Surrogate-model predictions

Formula, Space group, Case, Method, "Binding energy (neutral defects, positive = bound) [eV]"
alpha-quartz O2Si, #154, Zn–Zr defect pair (Zn_Si–Zr_Si), ML-predicted HSE, 1.02